Estimates, from a fitted model

# ML-estimated maximum zone-centre phonon frequency [meV]; ML-estimated bulk modulus K [GPa]; ML-estimated point of fusion [K]; ML-estimated thermal conductivity [W/(m K)]; ML-estimated enthalpy of formation [eV/atom]
GdFeSn, 26.6, 76, 1528, 5.5, -0.48
Sn3PC4F3, 174, 19.4, 747, 2.3, -0.67
InNi2PO6, 126, 151, 1788, 4.7, -1.92
Li0.53La2Cu0.47O4, 82.4, 122, 1844, 2.1, -3.12
KCeSeN, 65.3, 52, 1477, 3.5, -1.58
ordered SrHf0.5Zr0.5O3, 100, 157, 3014, 4.1, -3.69
NdGa0.15Al2.85B4O12, 171, 180, 1553, 5.9, -3.15
ordered Cs0.5K0.5F, 23.9, 28.5, 1007, 1.2, -2.92
W2Ni3In6Sr2O20, 100, 170, 1823, 2.0, -2.05
SrGeSi3O9 [P-6c2], 138, 130, 1707, 2.8, -2.97
YS3, 62.3, 54, 1411, 4.1, -1.63
Nb0.7Ta0.3BO4, 133, 270, 1737, 12, -2.89
La2MnNi0.92Co0.08O6Pb0.1, 81.7, 154, 1875, 2.8, -2.79
As0.6P0.4, 48.7, 31.4, 885, 9, -0.02
Lu0.25Y0.75H1.96N0.02, 155, 82, 1516, 35, -0.76
SnV2Er2O10, 111, 137, 1753, 4.0, -2.91
Hf0.9Zr0.1SiO4, 127, 245, 2187, 10, -3.56
IrSrCa3O6 [R-3c], 80.4, 126, 1871, 2.3, -2.66
SrCsCO3F, 182, 47.4, 1347, 1.2, -2.64
MoCdSr2O6, 99.8, 127, 1901, 2.1, -2.49
Al3Mn2, 48.0, 108, 1398, 11, -0.26
Ni0.88Fe0.12CO3, 183, 128, 1303, 5.7, -1.48
ScTi6SiC4, 82.6, 165, 2617, 26, -0.92
TbH6IO7, 320, 43.5, 744, 1.0, -1.33
ordered Ho3Mo1.5W0.5, 27.2, 76, 1476, 4.2, -0.05
La2Nd4Si6Mo2O27, 130, 122, 1769, 2.5, -3.22
Li18AlSbMo3As12, 56.6, 40.7, 1189, 3.0, -0.61
ZrCdO3, 80.9, 159, 2092, 5.2, -2.81
Li1.5Na0.5Mn3H4Cr3O16, 221, 52, 944, 2.1, -1.75
Si16H8Cl2N2O2, 257, 28.0, 741, 3.4, -0.39
AgCu2MnC6N6, 254, 32.9, 656, 1.9, 0.28
CaAsGa, 31.6, 52, 1346, 2.7, -0.79